Approximate values: calculated results with some random noise added.

The approximate r²SCAN+rVV10 prediction for the interface separation energy of Fe<sub>4</sub>N(111)/Mo<sub>2</sub>C(010) is 4.67 J m⁻².
Method: approximate r²SCAN+rVV10; property: interface separation energy; structure: Cs<sub>2</sub>PtC<sub>2</sub>(11-20)/MgF<sub>2</sub>(101); value: about 0.05 J m⁻².
Applied to InGaSb<sub>2</sub>(100) [zincblende (110)]/AlP(110), approximate r²SCAN+rVV10 gives the interface separation energy as 0.56 J m⁻².
Estimated interface separation energy for HfSi(001)/Al<sub>6</sub>Ge<sub>5</sub>(11-20) (remark: this method failed a lab check: work of separation) (approximate r²SCAN+rVV10): 2.92 J m⁻².
The entry for Fm-3m NbN(100) on P-3m1 Ni2In3(01-11) records the approximate r²SCAN+rVV10 interface separation energy as about 1.58 J m⁻².
For Rh(111) on SiC(110) (zinc blende structure) (remark: this method failed its lab check), the approximate r²SCAN+rVV10 work of interfacial separation per unit area is 4.3 J m⁻².
The approximate r²SCAN+rVV10 work of interfacial separation per unit area for Os(0001) on La<sub>2</sub>SiO<sub>5</sub>(−101) (X1 oxyorthosilicate type) (remark: this method failed a lab check: a work of adhesion's change between two substrates) is 1.7 J m⁻².
For Li(110) on RuSi(110) (caesium chloride type), the work of interfacial separation per unit area at the approximate r²SCAN+rVV10 level of theory is 1.87 J m⁻².
Evaluating the interface separation energy for SrSn<sub>2</sub>As<sub>2</sub>(0001)/hexagonal Si<sub>3</sub>N<sub>4</sub>(10-10) (remark: this method failed a lab check: work of separation) with approximate r²SCAN+rVV10 gives about 1.46 J m⁻².
Checked the approximate r²SCAN+rVV10 interface separation energy for P63/mmc TaS2(0001) on P63/mmc MoTe2(0001) (remark: this method failed a lab check: work of separation) and got about 0.5 J m⁻².
For a system consisting of ScPO<sub>4</sub>(110)/Y<sub>2</sub>Si<sub>2</sub>O<sub>7</sub>(110), the approximate r²SCAN+rVV10 interface separation energy is 0.55 J m⁻².
At the approximate r²SCAN+rVV10 level, the interface separation energy for P63/mmc Ti3Al(10-10) on I41/amd TiO2(101) (remark: this method failed a lab check: work of separation) is about 2.3 J m⁻².
The value we adopt for the approximate r²SCAN+rVV10 interface separation energy of Cmcm ZrSi2(001) on Fd-3m LaRu2(110) is 4.0 J m⁻².
With exchange and correlation described by approximate r²SCAN+rVV10, the work of interfacial separation per unit area for CuZn(110) on YF3(010) (β-YF3 structure) (remark: this method failed a lab check: a work of adhesion's change between two substrates) is about 0.64 J m⁻².
For the work of interfacial separation per unit area of CuPd(110) on Ni<sub>2</sub>B(112) (CuAl2 type), approximate r²SCAN+rVV10 yields 3.7 J m⁻².
For Ta<sub>3</sub>N<sub>5</sub>(110)/FeAs<sub>2</sub>(010), the interface separation energy expected from approximate r²SCAN+rVV10 is about 1.06 J m⁻².
